ML-hybrid DFT (HSE06) predicts that In2RbNiBr6 [No. 123] has an estimated band-gap energy of 0.00 eV.

ML-hybrid DFT (HSE06) gives Mg3Cd9Bi4As8P4 [No. 62] an estimated band-gap energy of 0.71 eV.

ML-hybrid DFT (HSE06) gives K2RbGa9 [No. 119] an estimated band-gap energy of 0.48 eV.

ML-hybrid DFT (HSE06) gives BaCrReO6 [No. 149] an estimated band-gap energy of 2.46 eV.

ML-hybrid DFT (HSE06) predicts that Li4Pa3Al3Sb2Te2Br36 [I-4m2] has an estimated band-gap energy of 2.00 eV.

ML-hybrid DFT (HSE06) gives C8H4N4O2Pd [No. 81] an estimated band-gap energy of 3.61 eV.

ML-hybrid DFT (HSE06) predicts that Ba4Ca6Cl10O5 [No. 11] has an estimated band-gap energy of 5.38 eV.

ML-hybrid DFT (HSE06) gives Na9Ca6Fe3Sb4As2Se6 [No. 1] an estimated band-gap energy of 0.92 eV.

ML-hybrid DFT (HSE06) predicts that Sr5(PO4)3Br [P63/m] has an estimated band-gap energy of 6.66 eV.

ML-hybrid DFT (HSE06) gives MnTa4S8 [No. 194] an estimated band-gap energy of 0.00 eV.

ML-hybrid DFT (HSE06) gives FePt5La [No. 123] an estimated band-gap energy of 0.00 eV.

ML-hybrid DFT (HSE06) gives RuMo(AsO4)2 [No. 15] an estimated band-gap energy of 1.42 eV.

ML-hybrid DFT (HSE06) gives La2Sb2O7Cl2 [C2/m] an estimated band-gap energy of 3.58 eV.

ML-hybrid DFT (HSE06) predicts that lithium nickel vanadate [No. 62] has an estimated band-gap energy of 4.24 eV.

ML-hybrid DFT (HSE06) predicts that LaAsF [No. 64] has an estimated band-gap energy of 0.05 eV.

ML-HSE06+D3 predicts that HfSiTeSe3 [P-6] has an estimated band-gap energy of 1.01 eV.